Estimates for ideal, clean interfaces

[ML-estimated r2SCAN+rVV10] wolframite indium niobate (010) deposited on rhombohedral gallium oxide (01-12): ideal work of separation (W_sep) = 2.13 J m⁻²
[ML-estimated r2SCAN+rVV10] rock-salt erbium arsenide (100) deposited on cubic HfPdSn (100) (remark: this method failed a lab check: work of separation): ideal work of separation (W_sep) = 1.62 J m⁻²
[ML-estimated r2SCAN+rVV10] monoclinic protactinium oxytribromide (10-1) deposited on trigonal magnesium iodide (01-11): ideal work of separation (W_sep) = 0.23 J m⁻²
[ML-estimated r2SCAN+rVV10] I41md TaP(101) on P63/mmc Hf(0001): ideal work of separation (W_sep) = 4.2 J m⁻²
[ML-estimated r2SCAN+rVV10] tetragonal tetrapalladium sulfide (100) deposited on orthorhombic TaVO5 (100) (remark: this method failed a lab check: work of separation): ideal work of separation (W_sep) = 0.71 J m⁻²
[ML-estimated r2SCAN+rVV10] orthorhombic SrNbO3 (010) deposited on A15 Nb3Au (100): ideal work of separation (W_sep) = 2.7 J m⁻²
[ML-estimated r2SCAN+rVV10] α-Ti3AlC2 (0001) deposited on trigonal SrGeTeO6 (0001) (remark: this method failed a lab check: work of separation): ideal work of separation (W_sep) = 0.49 J m⁻²
[ML-estimated r2SCAN+rVV10] fcc rhodium (110) deposited on orthorhombic GaO2H (100) (remark: this method failed a lab check: work of separation): ideal work of separation (W_sep) = 0.85 J m⁻²
[ML-estimated r2SCAN+rVV10] cubic iron (110) deposited on tetragonal Ir3Si (110): ideal work of separation (W_sep) = 5.08 J m⁻²
[ML-estimated r2SCAN+rVV10] orthorhombic zirconium digermanide (001) deposited on tetragonal iron platinum (100): ideal work of separation (W_sep) = 3.25 J m⁻²
[ML-estimated r2SCAN+rVV10] Fd-3m LuIr2(110) on Pa-3 PdSb2(110): ideal work of separation (W_sep) = 3.44 J m⁻²
[ML-estimated r2SCAN+rVV10] Im-3m Mo(100) on Fm-3m ScSe(100): ideal work of separation (W_sep) = 2.21 J m⁻²
[ML-estimated r2SCAN+rVV10] Fd-3m ZrMo2(100) on Fm-3m YSb(100): ideal work of separation (W_sep) = 2.15 J m⁻²
[ML-estimated r2SCAN+rVV10] pyrochlore lanthanum zirconate (110) deposited on tetragonal zinc silicon arsenide (110): ideal work of separation (W_sep) = 0.94 J m⁻²
[ML-estimated r2SCAN+rVV10] cubic indium phosphide (100) deposited on cubic zinc gallate (100): ideal work of separation (W_sep) = 2.29 J m⁻²
[ML-estimated r2SCAN+rVV10] CrB-type tantalum monoboride (001) deposited on rhombohedral magnesium titanate (0001) (remark: this method failed a lab check: work of separation): ideal work of separation (W_sep) = 1.86 J m⁻²
[ML-estimated r2SCAN+rVV10] tetragonal zirconia (001) deposited on spinel zinc thioaluminate (100): ideal work of separation (W_sep) = 0.76 J m⁻²
[ML-estimated r2SCAN+rVV10] Pm-3n W(100) on Fd-3m CoAl2O4(100) (remark: this method failed a lab check: work of separation): ideal work of separation (W_sep) = 2.85 J m⁻²
[ML-estimated r2SCAN+rVV10] rock-salt lithium fluoride (100) deposited on cubic gallium antimonide (100): ideal work of separation (W_sep) = 0.29 J m⁻²
[ML-estimated r2SCAN+rVV10] tetragonal niobium tetratelluride (110) deposited on orthorhombic Ta5B6 (010): ideal work of separation (W_sep) = 1.77 J m⁻²
[ML-estimated r2SCAN+rVV10] cubic LaZn (111) deposited on tetragonal Hf2Ge (112): ideal work of separation (W_sep) = 2.93 J m⁻²
[ML-estimated r2SCAN+rVV10] L10 platinum manganese (001) deposited on tetragonal Zr3Ge (100): ideal work of separation (W_sep) = 3.66 J m⁻²
[ML-estimated r2SCAN+rVV10] Ir(111) on Sc-ended ScB2(0001) (aluminium diboride structure) (remark: this method has passed no lab check, and failed one on pairs that react): separation work = 5.14 J m⁻²
[ML-estimated r2SCAN+rVV10] tetragonal Ta2Ni (110) deposited on tetragonal Ti3Ge (110): ideal work of separation (W_sep) = 4.26 J m⁻²